Estimates, from a fitted model

ML-estimated volume per atom [Å³]
ScMg₂Cl₂ is 21.5
Co₃H₈C₂S₁.₈Cl₀.₂O₁₀ is 9.92
Cs₃NaPbS₄ is 34.7
TlLaO₃ is 15.18
NaEuAs2H4GeO7 is 12.58
tetragonal Sr₂Hf₆BCl₁₇ [#87] is 24.4
HoAl₅Ni₃ is 15.16
DyCaPb is 29.6